Sr16Re6O37 (strontium rhenium oxide) (C2/m, #12) by ML-r2SCAN shifted to the HSE06 gap => refractive index at 589 nm 2.3
CaGaSbO5 (C2/c, #15) by ML-r2SCAN shifted to the HSE06 gap => refractive index at 589 nm 1.8
K2TlInBr4 (potassium thallium indium bromide) (P2/m, #10) by ML-r2SCAN+rVV10 shifted to the HSE06 gap => refractive index at 589 nm 2.0
Ca24CuGe7O48 (P3, #143) by ML-r2SCAN shifted to the HSE06 gap => refractive index at 589 nm 2.0
Fr8Sb2Te (Immm, #71) by ML-r2SCAN+rVV10 shifted to the HSE06 gap => refractive index at 589 nm 2.9
SrCaBr2F2 (P4mm) by ML-r2SCAN+rVV10 shifted to the HSE06 gap => refractive index at 589 nm 1.8
EuInO3 (P321) by ML-r2SCAN shifted to the HSE06 gap+SOC => refractive index at 589 nm 2.1
RhOF (P3m1, #156) by ML-r2SCAN+rVV10 shifted to the HSE06 gap => refractive index at 589 nm 2.8
In3SiAg3S8 (P4/mbm, #127) by ML-r2SCAN+rVV10 shifted to the HSE06 gap => refractive index at 589 nm 2.7
RbCd2Cl5 (rubidium cadmium chloride) (Immm, #71) by ML-r2SCAN shifted to the HSE06 gap => refractive index at 589 nm 1.8
C12H15IN2O2S (P-1, #2) by ML-r2SCAN+rVV10 shifted to the HSE06 gap => refractive index at 589 nm 1.8
K6MnZn12S12O4 (P-1, #2) by ML-r2SCAN shifted to the HSE06 gap => refractive index at 589 nm 2.1
Mn3Al2O8 (C2/m) by ML-r2SCAN+U shifted to the HSE06 gap => refractive index at 589 nm 2.2
V(BF4)F (C2/c, #15) by ML-r2SCAN+U shifted to the HSE06 gap => refractive index at 589 nm 1.4
Rb2ThBr4Cl2 (R-3, #148) by ML-r2SCAN+rVV10 shifted to the HSE06 gap => refractive index at 589 nm 1.8
H10C20Br2N2O7 (P-1, #2) by ML-r2SCAN+rVV10 shifted to the HSE06 gap => refractive index at 589 nm 2.0
Ag2CdRuF8 (silver cadmium ruthenium fluoride) (P2/m, #10) by ML-r2SCAN shifted to the HSE06 gap => refractive index at 589 nm 1.9
CsGa2RuO6 (Cmcm) by ML-r2SCAN shifted to the HSE06 gap => refractive index at 589 nm 2.2
C16H32N4 (P-1, #2) by ML-r2SCAN+rVV10 shifted to the HSE06 gap => refractive index at 589 nm 1.6
BaGaPO5 (C2/c, #15) by ML-r2SCAN shifted to the HSE06 gap => refractive index at 589 nm 1.7
LiTlP2O7 (P21, #4) by ML-r2SCAN shifted to the HSE06 gap => refractive index at 589 nm 1.7
S18H36Cl4N8O6Pt (P-1, #2) by ML-r2SCAN+rVV10 shifted to the HSE06 gap => refractive index at 589 nm 2.0
PbMo2O5(SeO3)2 (P-1, #2) by ML-r2SCAN+rVV10 shifted to the HSE06 gap => refractive index at 589 nm 2.2
CsNiNbO2F4 (C2) by ML-r2SCAN+U shifted to the HSE06 gap => refractive index at 589 nm 1.7